Estimates, from a fitted model

Columns: ML-estimated C_11 [GPa]; ML-estimated melting temperature [K]
InZn is 71, 472
Au₂O₇Sn₂ is 252, 1336
AlB₂Mn is 405, 1716
AgBPdSe₃ is 56, 921
Ti0.78Ni1.22 is 219, 1447
La₀.₁Ce₀.₉B₆.₂ is 466, 2884
YbSc is 41.5, 1176
Nb₀.₃₂Mo₀.₆₈ is 353, 2572
AgBCl₆Rb₂ is 27.4, 574
AgFeIr is 251, 1515
PrTb is 58, 1298
I4/mcm Mo5GeB2 is 462, 2363
HfInLiO₁₀S₂ is 109, 1279
Ba0.0243Ca0.0567Mg0.069Cr1.9Ni2.925Ge3O12 is 301, 1889
LiCl0.2I0.8 is 31.9, 754
BP₀.₉₄N₀.₀₆ is 327, 2093